Machine-learning estimates, not calculations

Task: estimate the estimated r2SCAN+rVV10 result for TiAl(001) (P4/mmm)/Ti3Al(20-21) (P63/mmc).
Answer: interfacial work of separation 4.43 J/m^2

Task: estimate the estimated r2SCAN+rVV10 result for Mg(10-10) (P63/mmc)/BiTi8O7(010) (Cmmm).
Answer: interfacial work of separation 1.17 J/m^2

Q: What does estimated r2SCAN+rVV10 give for Ta2N(0001) (P-31m)/CaI2(0001) (P-3m1) (remark: this method failed a lab check: work of separation)?
A: The interfacial work of separation is 0.24 J/m^2.

Q: What does estimated r2SCAN+rVV10 give for ScB2(0001) (P6/mmm)/Nb6C5(11-1) (C2/m)?
A: The interfacial work of separation is 4.65 J/m^2.

Task: estimate the estimated r2SCAN+rVV10 result for P63/mcm Hf5Si3(10-10) on Fd-3m Ge(100) (remark: this method failed a lab check: work of separation).
Answer: interfacial work of separation 2.82 J/m^2

Task: estimate the estimated r2SCAN+rVV10 result for Pt(111) (Fm-3m)/Nb21S8(110) (I4/m).
Answer: interfacial work of separation 5.43 J/m^2

Q: What does estimated r2SCAN+rVV10 give for ThRh3(110) (Pm-3m)/Mg2Sn(111) (Fm-3m) (remark: this method failed a lab check: work of separation)?
A: The interfacial work of separation is 2.97 J/m^2.

Q: What does estimated r2SCAN+rVV10 give for Co2B(101) (I4/mcm)/MgB2(0001) (P6/mmm)?
A: The interfacial work of separation is 4.44 J/m^2.

Task: estimate the estimated r2SCAN+rVV10 result for R-3m As(0001) on Pnnm Bi2O2S(011) (remark: this method failed a lab check: work of separation).
Answer: interfacial work of separation 0.35 J/m^2

Q: What does estimated r2SCAN+rVV10 give for Ni2Ge(100) (Pnma)/SrCeN2(10-14) (R-3m) (remark: this method failed a lab check: work of separation)?
A: The interfacial work of separation is 2.37 J/m^2.

Q: What does estimated r2SCAN+rVV10 give for VH2(111) (Fm-3m)/CuI(111)A (F-43m) (remark: this method failed a lab check: work of separation)?
A: The interfacial work of separation is 0.45 J/m^2.

Q: What does estimated r2SCAN+rVV10 give for the VC(110)/CuZn(110) interface (remark: this method has passed no lab check, and failed one on pairs that react)?
A: The interfacial work of separation is 3.38 J/m^2.

Task: estimate the estimated r2SCAN+rVV10 result for Pt(110) (Fm-3m)/Co(0001) (P63/mmc).
Answer: interfacial work of separation 4.26 J/m^2

Task: estimate the estimated r2SCAN+rVV10 result for P-3m1 Ta2C(01-11) on P42/mnm ZnF2(100) (remark: this method failed a lab check: work of separation).
Answer: interfacial work of separation 1.51 J/m^2

Task: estimate the estimated r2SCAN+rVV10 result for P63/mmc Ti2GaC(0001) on Pm-3m HoTl(110).
Answer: interfacial work of separation 3.12 J/m^2

Task: estimate the estimated r2SCAN+rVV10 result for Nb3Sn(100) (Pm-3n)/In(110) (I4/mmm).
Answer: interfacial work of separation 2.53 J/m^2

Q: What does estimated r2SCAN+rVV10 give for P63/mmc Os(0001) on P3121 Se(10-10) (remark: this method failed a lab check: work of separation)?
A: The interfacial work of separation is 2.77 J/m^2.

Q: What does estimated r2SCAN+rVV10 give for MoP2(010) (Cmc21)/HgCdO2(100) (C2/m) (remark: this method failed a lab check: work of separation)?
A: The interfacial work of separation is 1.55 J/m^2.

Q: What does estimated r2SCAN+rVV10 give for P63/mmc Re(0001) on C2/c SrGa4O7(100) (remark: this method failed a lab check: work of separation)?
A: The interfacial work of separation is 2.6 J/m^2.

Task: estimate the estimated r2SCAN+rVV10 result for TiSe(10-10) (P63/mmc)/HoHg(100) (Pm-3m).
Answer: interfacial work of separation 2.01 J/m^2

Task: estimate the estimated r2SCAN+rVV10 result for K(100) (Im-3m)/Cu2SnTe3(101) (Imm2).
Answer: interfacial work of separation 0.94 J/m^2

Q: What does estimated r2SCAN+rVV10 give for Bi(0001) (R-3m)/GeSe(100) (Pnma) (remark: this method failed a lab check: work of separation)?
A: The interfacial work of separation is 0.39 J/m^2.

Q: What does estimated r2SCAN+rVV10 give for NbN(100) (Fm-3m)/SrGa4O7(001) (C2/c) (remark: this method failed a lab check: work of separation)?
A: The interfacial work of separation is 1.84 J/m^2.

Q: What does estimated r2SCAN+rVV10 give for Pnma Li3PO4(101) on C2/m Al2O3(100)?
A: The interfacial work of separation is 0.87 J/m^2.

Q: What does estimated r2SCAN+rVV10 give for Ni3S2(10-11) (R32)/CuAu3(111) (Pm-3m)?
A: The interfacial work of separation is 1.45 J/m^2.

Q: What does estimated r2SCAN+rVV10 give for Bi2GeO5(100) (Cmc21)/SrBi2Ta2O9(100) (Cmc21)?
A: The interfacial work of separation is 2.33 J/m^2.

Q: What does estimated r2SCAN+rVV10 give for MoO2(101) (P42/mnm)/YNiSb(110) (F-43m) (remark: this method failed a lab check: work of separation)?
A: The interfacial work of separation is 2.24 J/m^2.

Q: What does estimated r2SCAN+rVV10 give for I4/mmm Ca4P2O(001) on P42/mnm FeGa3(001)?
A: The interfacial work of separation is 1.52 J/m^2.

Q: What does estimated r2SCAN+rVV10 give for ScF3(110) (Pm-3m)/Sr2NBr(10-14) (R-3m)?
A: The interfacial work of separation is 0.57 J/m^2.

Q: What does estimated r2SCAN+rVV10 give for YB12(111) (Fm-3m)/CaSnO3(0001) (R-3) (remark: this method failed a lab check: work of separation)?
A: The interfacial work of separation is 0.64 J/m^2.

Q: What does estimated r2SCAN+rVV10 give for HfB2(10-11) (P6/mmm)/MoSe2(0001) (P63/mmc) (remark: this method failed a lab check: work of separation)?
A: The interfacial work of separation is 0.79 J/m^2.

Q: What does estimated r2SCAN+rVV10 give for P6/mmm LaGa2(0001) on Fddd TiSi2(010)?
A: The interfacial work of separation is 2.4 J/m^2.